Estimates, from a fitted model

# ML-estimated band gap [electron-volts]; ML-estimated modulus of elasticity [GPa]; ML-estimated heat of formation [eV/atom]
ClNO3Sr: 4.36 39.9 -1.54
Al0.76In0.24As0.75Sb0.25: 1.66 86 -0.43
Bi0.75CoIn0.25O3: 1.55 126 -1.36
Ba0.7Sr1.3CuSe3O9: 2.82 59 -1.74
Fe2ScInO6: 1.93 203 -2.30
In5KS6: 2.22 43.8 -0.81
SiYBO5: 7.32 220 -3.36
Ni0.1Zn0.9O: 3.28 122 -1.75